Neural-network predictions for real and hypothetical materials:

[ML-r²SCAN] SrFeSn3 (I4mm), Sn and Fe on each other's sites, charge: 0: defect formation energy E_form of a closely spaced antisite pair = 1.47 eV